Surrogate-model predictions

SiC, Hf_Si-V_Si pair, q = 0, 4H / ML-estimated HSE06 / migration energy 5.73 eV
ferroelectric orthorhombic HfO2, Si_O-V_Hf pair / ML-estimated HSE06 (remark: shallow levels aren't counted) / 0/-2 ionization level above the VBM 3.56 eV
α-Al2O3, O substituting for Al next to a F_i interstitial / ML-predicted HSE06 / binding energy (positive if they attract) (O_Al(-1) + F_i(-1) → O_Al–F_i(-2)) 1.23 eV
wurtzite AlN, complex of hafnium substituting for aluminum and interstitial carbon / estimated HSE06 (remark: shallow levels aren't counted) / depth of the +1/0 level below the CBM 2.81 eV